Approximate values: calculated results with some random noise added.

Estimated partition energy E_part (in In0.5Al0.5As − in In0.5Ga0.5As) for interstitial F at the In0.5Al0.5As/In0.5Ga0.5As(001) interface (impurity sheet density 1.44×10¹⁴ cm⁻²) (approximate DFT-HSE06): -0.6 eV.
Going by approximate DFT-r2SCAN, the solute partitioning energy from silicon into Si0.5Ge0.5 for substitutional C on Ge or Si sites at the Si0.5Ge0.5/Si(001) interface (impurity sheet density 1.69×10¹⁴ cm⁻²) (remark: the alloy is an ordered stand-in) should be 0.2 eV.
Modelling bismuth occupying the phosphorus site at the boundary between the In0.5Al0.5P layer and the underlying In0.5Ga0.5P(001) (impurity sheet density 1.55×10¹⁴ cm⁻²) with approximate DFT-r2SCAN, one finds that the partition energy E_part (in In0.5Al0.5P − in In0.5Ga0.5P) is about 0.25 eV.
Estimated solute partitioning energy from silicon into Si0.75Ge0.25 for H as an interstitial at the interface of Si0.75Ge0.25 on Si(001) (1.69×10¹⁴ per cm²) (remark: the alloy is an ordered stand-in) (approximate DFT-HSE06): about 0.01 eV.
The partition energy E_part (in Al0.25Ga0.75N − in GaN) obtained with approximate DFT-r2SCAN for F as an interstitial at the interface of Al0.25Ga0.75N on GaN(0001) (2.85×10¹⁴ per cm²) is about -0.15 eV.
Property: solute partitioning energy from germanium into GaAs; system: Na as an interstitial at the interface of GaAs on Ge(001) (1.55×10¹⁴ per cm²); approximate DFT-r2SCAN value: about 0.14 eV.
The table lists the approximate DFT-r2SCAN partition energy E_part (in In0.5Al0.5As − in InP) for bismuth sitting on arsenic or phosphorus sites where the In0.5Al0.5As layer meets the underlying InP(001) (impurity sheet density 1.43×10¹⁴ cm⁻²) as 0.08 eV.
The solute partitioning energy from germanium into Si0.5Ge0.5 obtained with approximate DFT-r2SCAN for Tl_Ge or Tl_Si at the Si0.5Ge0.5/Ge(001) heterointerface (impurity sheet density 1.55×10¹⁴ cm⁻²) (remark: the alloy is an ordered stand-in) is about 0.17 eV.
For a system consisting of interstitial Na at the Si/Si0.75Ge0.25(001) interface (impurity sheet density 1.66×10¹⁴ cm⁻²) (remark: the alloy is an ordered stand-in), the approximate DFT-HSE06 partitioning energy (bulk Si minus bulk Si0.75Ge0.25) is about 0.19 eV.
Result for interstitial F at the In0.5Ga0.5P/GaAs(001) interface (impurity sheet density 1.56×10¹⁴ cm⁻²), approximate DFT-r2SCAN level, partition energy E_part (in In0.5Ga0.5P − in GaAs): about -0.1 eV.
At the approximate DFT-HSE06 level, the solute partitioning energy from silicon into Si0.75Ge0.25 for substitutional Al on Ge or Si sites at the Si0.75Ge0.25/Si(001) interface (impurity sheet density 1.69×10¹⁴ cm⁻²) (remark: the alloy is an ordered stand-in) is 0.02 eV.
The partitioning energy (bulk Si minus bulk Si0.75Ge0.25) that approximate DFT-HSE06 assigns to Tl substituting for Ge or Si at the Si/Si0.75Ge0.25(001) interface (impurity sheet density 1.66×10¹⁴ cm⁻²) (remark: the alloy is an ordered stand-in) is about 0.1 eV.
The solute partitioning energy from silicon into Si0.5Ge0.5 obtained with approximate DFT-HSE06 for substitutional Ga on Ge or Si sites at the Si0.5Ge0.5/Si(001) interface (impurity sheet density 1.69×10¹⁴ cm⁻²) (remark: the alloy is an ordered stand-in) is about -0.37 eV.
System: Be in place of Al or Ga at the interface of AlN on GaN(0001) (2.85×10¹⁴ per cm²); functional: approximate DFT-r2SCAN; partition energy E_part (in AlN − in GaN): about 0.2 eV.
Property: partition energy E_part (in Al0.5Ga0.5As − in GaAs); system: sulfur occupying the arsenic site at the boundary between the Al0.5Ga0.5As layer and the underlying GaAs(001) (impurity sheet density 1.56×10¹⁴ cm⁻²); approximate DFT-r2SCAN value: about -0.19 eV.
The approximate DFT-HSE06 number for the transfer energy from bulk Si to bulk Ge of substitutional Sn on Ge or Si sites at the Ge/Si(111) interface (impurity sheet density 1.95×10¹⁴ cm⁻²) is about 0.0 eV.
